Surrogate-model predictions

## P-31c Ti6O(0001) on Pa-3 PdAs2(100)
estimated r²SCAN+rVV10 results
separation work: 3.7 J/m²